Rough figures, taken from calculations and perturbed at random

Task: estimate the approximate r2SCAN result for As migration by the interstitial mechanism in ZrO2 (P21/c) (monoclinic, charge +5).
Answer: migration energy along [1 0 1] 2.7 eV

Q: What does approximate HSE06 give for the C-Zn pair (C_P–Zn_In) in zincblende indium(III) phosphide?
A: The complex binding energy (Fermi level at the conduction band minimum, positive = bound) is -0.38 eV.

Q: What does approximate HSE06 give for the Al-Ta pair (Al_Hf–Ta_Hf) in monoclinic hafnia?
A: The (0/+) charge transition level above the VBM is 0.82 eV.

Task: estimate the approximate HSE06 result for the Ge-Si pair (Ge_La–Si_La) in hexagonal lanthana.
Answer: complex binding energy (Ge_La (q = -3) + Si_La (q = +1) → (Ge_La–Si_La) (q = -2), positive = bound) 0.81 eV

Task: estimate the approximate HSE06 result for Ga on Sn's site next to In on Sn's site in rutile SnO2 (P42/mnm) (remark: the host may rearrange around Ga_Sn–In_Sn(0)).
Answer: complex binding energy (Ga_Sn (q = 0) + In_Sn (q = 0) → (Ga_Sn–In_Sn) (q = 0), positive = bound) 1.14 eV

Q: What does approximate HSE06 give for Al on Si's site next to interstitial F in 4H-SiC (P63mc)?
A: The complex binding energy (neutral pair from neutral constituents, positive = bound) is 2.76 eV.

Task: estimate the approximate HSE06 result for the N-vacancy pair (N_B–V_B) in h-boron nitride (remark: v_B can rearrange into a lower defect).
Answer: complex binding energy (neutral pair from neutral constituents, positive = bound) 3.05 eV

Q: What does approximate HSE06 give for Al on Zr's site next to N on O's site in HfZrO4 (Pc) (an ordered alloy)?
A: The complex binding energy (Fermi level in the middle of the gap, positive = bound) is -0.09 eV.

Q: What does approximate HSE06 give for the Ga-N pair (Ga_Si–N_O) in low quartz (silicon dioxide)?
A: The (-/0) charge transition level above the VBM is 2.98 eV.

Q: What does approximate HSE06 give for the vacancy-H pair (V_Zr–H_i) in zircon (ZrSiO4) (remark: v_Zr(-4) may not be converged)?
A: The complex binding energy (V_Zr (q = -4) + H_i (q = +1) → (V_Zr–H_i) (q = -3), positive = bound) is 3.11 eV.

Q: What does approximate r2SCAN give for He_i migration in Al2O3 (aluminum oxide) (C2/m, monoclinic) (θ-phase, neutral)?
A: The migration energy along [0 1 0] is 0.17 eV.

Task: estimate the approximate r2SCAN result for Au_i migration in HfSiO4 (hafnium orthosilicate) (I41/amd, tetragonal) (zircon-type, +1 charge state).
Answer: migration energy along [0 0 1] 0.29 eV

Q: What does approximate HSE06 give for the F-Re pair (F_S–Re_Mo) in molybdenite (molybdenum disulphide) (P63/mmc, hexagonal) (remark: the donor level of Re_Mo is probably too deep)?
A: The complex binding energy (Fermi level at the valence band maximum, positive = bound) is -0.46 eV.

Q: What does approximate HSE06 give for As on N's site next to Sn on Ga's site in wurtzite GaN (P63mc)?
A: The complex binding energy (neutral pair from neutral constituents, positive = bound) is 0.16 eV.